Rough figures, taken from calculations and perturbed at random

baddeleyite-type HfO2, S_O-Sr_Hf pair / approximate HSE06 / binding energy of the +2 complex 2.72 eV